Values estimated by a neural network for real and hypothetical materials (not calculations)

| crystal | space group | theory | result |
|---|---|---|---|
| CdGaSbSe | Pmn21 | ML-r2SCAN | ε∞ (r2SCAN) 10.2 |
| ZnGaAlO₅ | P4̄ | ML-HSE06, on the structure from r2SCAN+U | clamped-ion dielectric permittivity ε(∞) 2.73 |
| BaSr₂CaZnCdS₆ | P3 | ML-HSE06 | clamped-ion dielectric permittivity ε(∞) 4.83 |
| CaUF₆ | Fm3̄m | ML-r2SCAN+U and HSE06 | clamped-ion dielectric permittivity ε(∞) 1.90 |
| Ca₂NbGaB₈O₁₈ | Pc | ML-HSE06, on the structure from r2SCAN+rVV10 | ε∞ (HSE06) 3.03 |
| AgBiCr₂O₈ | I4̄ | ML-HSE06 | clamped-ion dielectric permittivity ε(∞) 5.95 |
| PbB₂Cr₄O₁₆ | C2/c | ML-HSE06 | clamped-ion dielectric permittivity ε(∞) 3.71 |
| RbMnBi | P4/nmm | ML-r2SCAN and r2SCAN+rVV10 | clamped-ion dielectric permittivity ε(∞) 8.5 |
| Cu₄WO₅ | P4₂nm | ML-PBEsol+U | clamped-ion dielectric permittivity ε(∞) 7.27 |
| Ge₂Se₅ | I4₁/acd | ML-r2SCAN+rVV10 and PBEsol+U | clamped-ion dielectric permittivity ε(∞) 7.18 |
| Ba₂Y₃B₆ClO₁₅ | P1̄ | ML-r2SCAN and HSE06 | clamped-ion dielectric permittivity ε(∞) 2.99 |
| TlAg₂I₃ | Cmcm | ML-r2SCAN | ε∞ (r2SCAN) 5.31 |